Surrogate-model predictions

{"compound": "Ru2Si(001) [Pnma] deposited on Rh(100) [Fm-3m]", "method": "ML-predicted r²SCAN+rVV10", "W_sep [J m⁻²]": 4.82}